Neural-network predictions for possibly hypothetical materials

Calculations on amorphous Ta56Zr44 oxide with ML-r2SCAN+rVV10 (remark: a learned potential made the glass) yield an elastic modulus (E) of 110 GPa.

With ML-r²SCAN, we obtain for BaCaAl₂Se₂F₅ (space group P-1) (remark: without LO-TO splitting) a highest-frequency Γ mode without LO–TO splitting of 617 cm^-1.

With ML-r2SCAN+rVV10, without spin-orbit coupling, over all directions, we obtain for ZnAlAsTe (space group Pmn2₁) a conduction-band effective mass of 0.262 m_e.

With ML-r2SCAN+D3, we obtain for Se₀.₇₇Ge₀.₁Si₀.₀₉Ga₀.₀₄ glass (remark: a learned potential made the glass) a form. energy of -0.19 eV/atom.

Calculations on Zr5Nb5Si6 (space group Amm2) with ML-r²SCAN yield a plasma frequency ω_p of 2.39 eV.

With ML-r2SCAN+rVV10, we obtain for Pm-3m NdZn(100) on Fm-3m CdO(100), fit 2 (remark: this method failed a lab check) a work of separation W_sep of 2.39 J/m2.

Calculations on 1L-SnO on a tungsten(111) electrode with ML-r2SCAN+rVV10 yield a work of adhesion W_adh for rigid separation of 2.26 J/m2.

Calculations on Sr₃MnHf₂O₉ (space group P-3m1) with ML-r2SCAN+U yield a compression modulus of 179 GPa.